1. Cmc21 Ca3Ti2O7(110) on Cmcm Ta3N5(110): ML-r2SCAN+rVV10 with HSE06 band edges valence band offset ΔEv (positive if lower in Ta₃N₅) -2.11 eV